{"formula": "NaIn2AgSe3", "sg": "Pnnm", "xc": "ML-HSE06+D3", "predicted band gap [eV]": 1.25}
{"formula": "ScAu6In", "sg": "Pmm2", "xc": "ML-DFT-r2SCAN", "E_f [eV per atom]": -0.41}
{"formula": "Rb2Ag3Br5", "sg": "P4/mcc", "xc": "ML-DFT-HSE06", "predicted band gap [eV]": 2.67}
{"formula": "Ta2MoC2", "sg": "P63/mmc", "xc": "ML-DFT-PBEsol", "predicted band gap [eV]": 0.00}